compound, theory, remark, mass density ρm [g/cc]
amorphous In40C30Se30 oxide, ML-r2SCAN+rVV10, a learned potential made the glass, 4.82
"glassy ZrO2/SrO/TiO2-doped HfO2 (13 mol% ZrO2, 5 mol% SrO and 3 mol% TiO2)", ML-r2SCAN+rVV10, a learned potential made the glass, 8.56
amorphous Al63Zr31Ti6 oxide, ML-r2SCAN+rVV10, a learned potential made the glass, 4.07
glassy Hf0.51Si0.38Al0.11OxNy (N/(N+O) = 0.06), ML-r2SCAN+rVV10, a learned potential made the glass, 6.14
amorphous Sb28Ge16Se56, ML-r2SCAN+rVV10, a learned potential made the glass, 4.97
glassy La0.9Zr0.1OxNy (N/(N+O) = 0.19), ML-r2SCAN+rVV10, a learned potential made the glass, 6.07
amorphous Si60Hf40 oxide, ML-r2SCAN+rVV10, a learned potential made the glass, 4.77
amorphous Zn68In28Si4 oxide, ML-r2SCAN+rVV10, a learned potential made the glass, 5.89
glassy Se82Ga13Ge5, ML-r2SCAN+rVV10, a learned potential made the glass, 4.36
glassy Al0.75B0.15La0.1O1.5, ML-r2SCAN+rVV10, a learned potential made the glass, 3.45
amorphous Si48Ni34Zr18 oxide, ML-r2SCAN+rVV10, a learned potential made the glass, 3.59
"glassy Bi2O3-SiO2 (45 mol% SiO2, balance Bi2O3)", ML-r2SCAN+rVV10, a learned potential made the glass, 7.15
"glassy TiO2-GeO2-La2O3 (33.3 mol% GeO2 and 11.1 mol% La2O3, balance TiO2)", ML-r2SCAN+rVV10, a learned potential made the glass, 4.60
melt-quenched amorphous Co71P22Hf7, ML-DFT (r2SCAN), a learned potential made the glass, 8.86
amorphous Fe70B23P7, ML-DFT (r2SCAN), a learned potential made the glass, 7.06
"glassy TiO2-In2O3-PbO-TeO2 (27.4 mol% PbO, 27.4 mol% TeO2 and 14.3 mol% In2O3, balance TiO2)", ML-r2SCAN+rVV10, a learned potential made the glass, 6.17
melt-quenched amorphous B38Cu29W24Mo9, ML-DFT (r2SCAN), a learned potential made the glass, 11.31
glassy B0.44Hf0.34Zr0.22OxNy (N/(N+O) = 0.32), ML-r2SCAN+rVV10, a learned potential made the glass, 6.01
glassy Te0.85Mg0.15OxNy (N/(N+O) = 0.6), ML-r2SCAN+rVV10, a learned potential made the glass, 4.86
glassy Se44As31Te16In9, ML-r2SCAN+rVV10, a learned potential made the glass, 4.95
"glassy TiO2-Y2O3-Al2O3 (29.4 mol% Y2O3 and 10.5 mol% Al2O3, balance TiO2)", ML-r2SCAN+rVV10, a learned potential made the glass, 4.46
"glassy ZnO-WO3-GeO2 (24 mol% WO3 and 12 mol% GeO2, balance ZnO)", ML-r2SCAN+rVV10, a learned potential made the glass, 5.82
amorphous Al78Zr22 oxynitride with 59% N, ML-r2SCAN+rVV10, a learned potential made the glass, 3.79
amorphous As17Se63Ni20, ML-r2SCAN+rVV10, a learned potential made the glass, 4.65